Surrogate-model predictions.

* Bi(01-12)/monolayer Sb2Te3 junction: ML-r2SCAN+rVV10 unrelaxed interfacial cleavage energy 0.36 J m⁻²